Estimated by a model fitted to DFT

We ran ML-estimated HSE06 on Ba on Hf's site next to Re on Hf's site in monoclinic HfO2 and found that its energy lowering upon pairing, Ba_Hf(-2) + Re_Hf(+1) → Ba_Hf–Re_Hf(-1) is 0.77 eV.

We ran ML-estimated HSE06 on substitutional B on the Zr sublattice paired with a H atom at an interstitial site in monoclinic ZrO2 (space group P21/c) and found that its binding energy (positive if they attract) (B_Zr(+1) + H_i(+1) → B_Zr–H_i(+2)) is 0.86 eV.

When the Ge_Al-Li_Al complex in α-Al2O3 is calculated with ML-predicted HSE06, the association energy for Ge_Al(+1) + Li_Al(-2) → Ge_Al–Li_Al(-1) is 1.18 eV.

We ran ML-estimated HSE06 on antimony replacing a gallium atom beside hafnium replacing a gallium atom in β-Ga2O3 and found that its energy lowering upon pairing, Hf_Ga(+1) + Sb_Ga(0) → Hf_Ga–Sb_Ga(+1) is 0.16 eV.

We ran estimated HSE06 on substitutional Ni on the C site paired with Sn on the Si sublattice at nearest-neighbour distance in 4H-SiC (space group P63mc) and found that its binding energy (positive if they attract) (Ni_C(+2) + Sn_Si(0) → Ni_C–Sn_Si(+2)) is 0.44 eV.

We ran ML-predicted HSE06 on Ga on Si's site next to interstitial N in diamond cubic Si (space group Fd-3m) and found that its charge-neutral pair binding energy is 1.43 eV.